Compound & Symmetry & Case & Method & Result \\
\hline
Co7Fe7GeSi7Ti17 & P4/nmm & (110) facet & ML-BEEF-vdW, on RPBE's structures & adsorption energy ΔE_ads of CO calculated with the BEEF-vdW functional -2.57 eV \\
BiLaORu & P4/nmm & (201) facet & ML-RPBE & H adsorption energy (RPBE) -0.44 eV \\
FrGa9Rb2 & I-4m2 & (118) facet & ML-RPBE & H adsorption energy (RPBE) -0.18 eV \\
AlNbO3 & P-1 & (1-10) facet & an ML model of the study of adsorption in HSE06+D4 (starting from r2SCAN's structures) & OH adsorption energy (HSE06+D4) -1.63 eV \\
Al27Hf6V2W9 & P3m1 & (10-11) facet & an ML model of the study of adsorption in HSE06 (starting from r2SCAN+rVV10's structures) & adsorption energy E_ads of O at the HSE06 level -1.99 eV \\
Ge4Pd6Sc & P-6m2 & (20-21) facet & ML-RPBE & adsorption energy of CO calculated with the RPBE functional -1.06 eV \\
Hf2O6Sn & P4_2/mnm & (110) facet & ML-RPBE & H adsorption energy (RPBE) -0.89 eV \\
Co2Pt3 & I4/mmm & (213) surface & ML-RPBE & N adsorption energy (RPBE) 0.36 eV \\
O10Sr9 & P-1 & (10-3) facet & ML-r²SCAN & E_ad of S using r²SCAN -0.46 eV \\
B3N2Pt3Ta8 & Pmm2 & (010) facet & an ML model of the study of adsorption in HSE06 (starting from r2SCAN+rVV10's structures) & adsorption energy E_ads of S at the HSE06 level -2.48 eV \\
CoNTi3 & Pm-3m & (100) facet & ML-r²SCAN & E_ad of H using r²SCAN -1.01 eV \\
BiCuSe & P2_13 & (100) facet & ML-BEEF-vdW, on RPBE's structures & BEEF-vdW oxygen adsorption energy E_ads 1.20 eV \\
GaNaO4Sn & Pnma & (121) facet & an ML model of the study of adsorption in HSE06+D4 (starting from r2SCAN's structures) & HSE06+D4 adsorption energy of oxygen 2.95 eV \\
CaN2Ti & Pmmn & (101) facet & an ML model of the study of adsorption in HSE06+D4 (starting from r2SCAN+rVV10's structures) & HSE06+D4 adsorption energy of sulfur -1.50 eV \\
ErCo5B2 & Immm & (103) surface & ML-r²SCAN & E_ad of H using r²SCAN -0.86 eV \\
Cu3Zn & P63/mmc & (10-10) surface & ML-RPBE & S adsorption energy (RPBE) -0.96 eV \\
Ti39S40 & Cm & (010) surface & ML-r²SCAN & E_ad of N using r²SCAN -2.54 eV \\
Co2PdTi & Fm-3m & (110) facet & ML-RPBE & N adsorption energy (RPBE) -1.26 eV \\
H3Sb & Pmmn & (001) surface & ML-RPBE & Cl adsorption energy (RPBE) 0.22 eV \\
B2Ba22Ca6PdRh & R3m & (11-20) facet & ML-r²SCAN & *CH3 adsorption energy ΔE from r2SCAN 0.03 eV \\
CuHoP2 & P4/nmm & (103) facet & ML-r²SCAN & E_ad of H using r²SCAN -0.44 eV \\
AsGeNi & Pmn2_1 & (210) facet & ML-r²SCAN & E_ad of F using r²SCAN -0.57 eV \\
ordered In0.5Al0.5P & I-42d & (001) facet & an ML model of the study of adsorption in HSE06 (starting from r2SCAN+rVV10's structures) & adsorption energy E_ads of O at the HSE06 level 0.43 eV \\
Bi3In6O2ScTl2 & Pm & (10-1) facet & ML-RPBE & adsorption energy of CH3 calculated with the RPBE functional 0.75 eV \\
Bi3S2Sb2 & R-3m & (0001) facet & ML-r²SCAN & E_ad of F using r²SCAN -0.26 eV \\
N3SbZn2 & Cmc2_1 & (100) facet & ML-RPBE & adsorption energy of NH3 calculated with the RPBE functional -0.85 eV \\
Fe4MoRh & F-43m & (110) facet & ML-r²SCAN & E_ad of O using r²SCAN -1.53 eV \\
GaN & F-43m & (110) facet & ML-r²SCAN & *HCOO adsorption energy ΔE from r2SCAN -1.11 eV \\
InNi & P2_13 & (210) facet & ML-RPBE & H adsorption energy (RPBE) -0.26 eV \\
ordered AgAlSe0.125S1.875 & C2 & (210) facet & an ML model of the study of adsorption in HSE06+D4 (starting from r2SCAN's structures) & HSE06+D4 adsorption energy of oxygen 0.70 eV \\
Mn4Pb4Tb3 & Immm & (101) facet & ML-RPBE & O adsorption energy (RPBE) -2.01 eV \\
Au2Bi12La13Rh3 & I-4m2 & (112) facet & ML-r²SCAN & E_ad of C using r²SCAN 2.71 eV \\